Machine-learning estimates, not calculations

NaHoS₂(10-14) covered by RbDyS₂(10-11) by ML-r²SCAN+rVV10 → ideal work of separation 0.4 J/m2
LiO(10-10) covered by TlAgTe(100) by ML-r²SCAN+rVV10 → ideal work of separation 0.49 J/m2
ScNbO₄(110) covered by Ti₂AlC(0001) by ML-r²SCAN+rVV10 (remark: this method failed a lab check: work of separation) → ideal work of separation 2.71 J/m2
Ag₂BaSnSe₄(001) covered by Hf₂Si(101) by ML-r²SCAN+rVV10 (remark: this method failed a lab check: work of separation) → ideal work of separation 1.92 J/m2
Pm-3m MgAu(110) on Fm-3m Pb(111) by ML-r²SCAN+rVV10 → ideal work of separation 1.28 J/m2
Bi₄Si₃O₁₂(110) covered by t-HfO₂(100) by ML-r²SCAN+rVV10 → ideal work of separation 1.41 J/m2
Y₂MoO₆(010) covered by NdCd(110) by ML-r²SCAN+rVV10 (remark: this method failed a lab check: work of separation) → ideal work of separation 2.1 J/m2
Fm-3m Au(111) on Cmcm ScGe2(001) by ML-r²SCAN+rVV10 → ideal work of separation 2.19 J/m2
Cmcm CrB(010) on Pnma PdGe(011) by ML-r²SCAN+rVV10 → ideal work of separation 2.95 J/m2
YbSi₂(10-11) covered by Pd₃Sn(110) by ML-r²SCAN+rVV10 → ideal work of separation 3.11 J/m2
Ti₃InN(100) covered by CuAl(11-2) by ML-r²SCAN+rVV10 → ideal work of separation 2.7 J/m2
NiB(110) covered by NbRh₃(100) by ML-r²SCAN+rVV10 → ideal work of separation 4.24 J/m2
LaYO₃(100) covered by ZnGa₂O₄(110) by ML-r²SCAN+rVV10 → ideal work of separation 2.46 J/m2
film of In(101) on TiAl-terminated Ti₃AlN(111) (antiperovskite structure) by ML-r²SCAN+rVV10 (remark: this method has passed no lab check, and failed one on pairs that react) → ideal work of separation 2.41 J/m2
P63/mmc Zr(0001) on I4/mmm RbAgO(101) by ML-r²SCAN+rVV10 (remark: this method failed a lab check: work of separation) → ideal work of separation 2.49 J/m2
Fm-3m Co2MnSn(100) on P-42m AgIn5Se8(001) by ML-r²SCAN+rVV10 (remark: this method failed a lab check: work of separation) → ideal work of separation 1.93 J/m2
CaCl₂(110) covered by Cu(111) by ML-r²SCAN+rVV10 (remark: this method failed a lab check: work of separation) → ideal work of separation 0.45 J/m2
Ge₂Sb₂Te₅(0001) covered by hexagonal CdS(0001)B by ML-r²SCAN+rVV10 → ideal work of separation 0.34 J/m2
NbAs(103) covered by YbPd(111) by ML-r²SCAN+rVV10 → ideal work of separation 2.4 J/m2
RuSe₂(100) covered by Fe₄N(100) by ML-r²SCAN+rVV10 (remark: this method failed a lab check: work of separation) → ideal work of separation 2.91 J/m2
C2/m TiO(20-1) on Fm-3m NaCl(100) by ML-r²SCAN+rVV10 (remark: this method failed a lab check: work of separation) → ideal work of separation 0.61 J/m2
V₂AlC(10-10) covered by Hf(10-10) by ML-r²SCAN+rVV10 → ideal work of separation 3.53 J/m2
PtCoO₂(01-12) covered by Lu(0001) by ML-r²SCAN+rVV10 → ideal work of separation 4.43 J/m2
film of Nb(110) on Al-terminated Ti₂AlN(0001) (211 MAX structure) by ML-r²SCAN+rVV10 (remark: this method has passed no lab check, and failed one on pairs that react) → ideal work of separation 3.74 J/m2
Pt₂Si₃(10-10) covered by TiAl(001) by ML-r²SCAN+rVV10 → ideal work of separation 4.01 J/m2
Fm-3m TaN(100) on Pnma Mg2SiO4(100) by ML-r²SCAN+rVV10 (remark: this method failed a lab check: work of separation) → ideal work of separation 1.4 J/m2
P63/mmc PdTe(10-11) on Pm-3m SmRh(110) by ML-r²SCAN+rVV10 → ideal work of separation 2.05 J/m2
ZnGa₂O₄(100) covered by SrSnO₃(010) by ML-r²SCAN+rVV10 → ideal work of separation 2.23 J/m2
AlF₃(0001) covered by SiO₂(101) [P4₁2₁2] by ML-r²SCAN+rVV10 → ideal work of separation 2.61 J/m2
Fddd TiSi2(111) on P-62m Pd2Si(10-10) by ML-r²SCAN+rVV10 → ideal work of separation 2.95 J/m2
V₃Ge(110) covered by Pd(100) by ML-r²SCAN+rVV10 → ideal work of separation 5.28 J/m2
RuAl₂(111) covered by TaAs₂(20-1) by ML-r²SCAN+rVV10 (remark: this method failed a lab check: work of separation) → ideal work of separation 2.03 J/m2